Estimates, from a fitted model

# ML-estimated forbidden gap [eV]; ML-estimated total thermal conductivity [W/(m K)]; ML-estimated average volume per atom [Å³ per atom]; ML-estimated characteristic Debye temperature [kelvins]
Mg4B2N4O: 4.44 6.6 11.52 596
Zn0.85O0.92Ga0.15P0.08: 2.91 6.3 12.62 427
CH5N2GeO3: 4.89 1.5 9.78 333
Li0.1Na1.9PdSe2O8: 2.35 2.2 14.79 270
Rb4PdI6: 1.49 0.53 43.6 105
GdAg3S3: 1.76 0.48 21.1 198
NaMgC: 1.51 7.9 16.82 461
Ti2Cu6Te6Br6O19: 2.16 1.3 17.01 251
Rb3EuV2O8: 2.79 1.9 17.48 286
Sr2HfTi2Br2O7: 2.96 1.7 16.24 323
CuGa0.92In0.08S2: 2.35 4.6 18.99 342
NaSrSn2PS8: 2.67 0.68 24.3 228
Zr0.88Sc0.12O1.9009: 5.28 3.0 11.52 573
Cr8S1.36Se13.64: 0.73 3.1 19.42 274
Cs3Bi0.16Sb1.84Cl9: 2.88 0.35 33.2 150
Cs0.94Na0.06Ta3Se2O12: 3.94 1.9 15.39 305
Mg3Cu2Br1.4Cl0.6O4: 1.96 4.1 14.54 354
Tm2ZrSc2S8: 1.52 1.3 21.0 321
Pr1.2Sm0.8O3: 4.37 2.1 15.51 371
CdO0.89F0.11 (Fm-3m, cubic): 2.72 4.2 13.43 324
NaP0.85As0.15PdS4: 1.97 1.5 23.4 209
K2HgS2: 2.85 1.2 30.3 172
BaMg2N2: 2.32 4.4 15.97 447
Mg0.52Zn0.48Te: 2.72 4.3 30.6 206